Surrogate-model predictions

{"compound": "Pmmm KAuO2(010) on Fm-3m NaCl(110)", "method": "surrogate r2SCAN+rVV10", "work of separation [J/m²]": 0.24}
{"compound": "Im-3m Na(110) on P-3m1 SiTe2(0001)", "method": "surrogate r2SCAN+rVV10", "work of separation [J/m²]": 1.23}
{"compound": "BeAl2O4(100) with a BeO(10-10) overlayer", "method": "surrogate r2SCAN+rVV10", "work of separation [J/m²]": 2.84}
{"compound": "AlInN2(100) [wurtzite (11-20)] with a NbPd3(001) overlayer", "method": "surrogate r2SCAN+rVV10", "remark": "this method failed a lab check: work of separation", "work of separation [J/m²]": 4.2}